formula	symmetry	functional	estimated energy gap [eV]
orthorhombic MoN4SrZn2	Ama2, no. 40	ML-HSE06	2.90
monoclinic Ag3CuF7	Cm, no. 8	ML-HSE06	0.50